# A fitted model's guesses for materials that may not exist (not first-principles results)

Calculations on the tetragonal NbPd3 (101)/monoclinic NbSb2 (10-1) interface with ML-r2SCAN+rVV10 (remark: this method failed a lab check) yield a work of separation of 2.8 J/m².
With ML-r2SCAN+rVV10, we obtain for the tetragonal CoGa3 (001)/cubic NbO (100) interface (remark: this method failed a lab check) a work of separation of 3.5 J/m².
Calculations on the orthorhombic Bi2TeO6 (010)/rhombohedral ZnSnF6 (01-12) interface with ML-r2SCAN+rVV10 (remark: this method failed a lab check) yield a work of separation of 1.2 J/m².
Calculations on the zinc-blende BeTe (110)/rhombohedral Bi2GeTe4 (0001) interface with ML-r2SCAN+rVV10 (remark: this method failed a lab check) yield a work of separation of 0.2 J/m².
Calculations on the orthorhombic Mo2C (101)/orthorhombic BaI2 (001) interface with ML-r2SCAN+rVV10 (remark: this method failed a lab check) yield a work of separation of 1.0 J/m².
Calculations on the fcc Pt (111)/hexagonal Na3Sb (0001) interface with ML-r2SCAN+rVV10 (remark: this method failed a lab check) yield a work of separation of 1.5 J/m².
Calculations on the cubic BaZrO3 (110)/monoclinic Nb2Se3 (10-1) interface with ML-r2SCAN+rVV10 (remark: this method failed a lab check) yield a work of separation of 0.8 J/m².
With ML-r2SCAN+rVV10, we obtain for the hexagonal CrSb (10-10)/cubic CdSe (110) interface (remark: this method failed a lab check) a work of separation of 0.9 J/m².
With ML-r2SCAN+rVV10, we obtain for Pnnm PtO2(100) on F-43m GaSb(110) (remark: this method failed a lab check) a work of separation of 2.3 J/m².
Calculations on the tetragonal Ga2AsP (100) [zincblende (110)]/tetragonal Mo3B2 (110) interface, coincidence cell 2 with ML-r2SCAN+rVV10 (remark: this method failed a lab check) yield a work of separation of 3.0 J/m².
Calculations on the cubic NiMnSb (110)/hexagonal CdS (10-10) interface with ML-r2SCAN+rVV10 (remark: this method failed a lab check) yield a work of separation of 1.1 J/m².
Calculations on R-3m RbErS2(10-14) on C2/m TaAs2(100) with ML-r2SCAN+rVV10 (remark: this method failed a lab check) yield a work of separation of 0.8 J/m².